Machine-learning estimates (not calculations).

amorphous Ti43Sc41Y16 oxide was studied in ML-DFT-r2SCAN (remark: a learned potential made the glass), where its predicted band gap Eg including band-tail states equals 3.2 eV.

amorphous 61.7Al2O3·17.8La2O3·7.5Y2O3·13.1SiO2 was studied in ML-DFT-HSE06 (remark: a learned potential made the glass), where its predicted band gap Eg including band-tail states equals 5.4 eV.

amorphous Sb25Ga27As8Se40 was studied in ML-r2SCAN+D3 (remark: a learned potential made the glass), where its predicted energy gap excluding band tails equals 1.5 eV.

a-Ga5Ge8Te80Se7 was studied in ML-DFT-HSE06 (remark: a learned potential made the glass), where its predicted energy gap excluding band tails equals 1.2 eV.

Within ML-DFT-HSE06, amorphous La58As42 oxynitride with 22% N (remark: a learned potential made the glass) is found to have a predicted band gap Eg including band-tail states of 3.9 eV.

Within ML-r2SCAN+D3, a-Ge21Si12Te67 (remark: a learned potential made the glass) is found to have a predicted energy gap excluding band tails of 1.0 eV.

amorphous 42.6SiO2·37.2SrO·13.8TiO2·6.4Ta2O5 was studied in ML-DFT-r2SCAN (remark: a learned potential made the glass), where its predicted band gap Eg including band-tail states equals 3.5 eV.

amorphous Sb58Ta34Y8 oxynitride with 32% N was studied in ML-DFT-HSE06 (remark: a learned potential made the glass), where its predicted band gap Eg including band-tail states equals 2.9 eV.

amorphous Si50Ta19Mg16Al15 oxide was studied in ML-DFT-r2SCAN (remark: a learned potential made the glass), where its predicted band gap Eg including band-tail states equals 3.9 eV.

Within ML-DFT-HSE06, amorphous 66.3SiO2·15.4Al2O3·15.4TiO2·3La2O3 (remark: a learned potential made the glass) is found to have a predicted band gap Eg including band-tail states of 4.6 eV.

Within ML-r2SCAN+D3, amorphous Ge29As33Te26Se12 (remark: a learned potential made the glass) is found to have a predicted energy gap excluding band tails of 1.1 eV.

amorphous Si88Sc12 oxide was studied in ML-DFT-HSE06 (remark: a learned potential made the glass), where its predicted band gap Eg including band-tail states equals 6.0 eV.